A fitted model's guesses for real and hypothetical materials

With ML-r2SCAN+rVV10, we obtain for Cs3TeSe in P-6, no. 174 a hole mass of 3.2 m_e.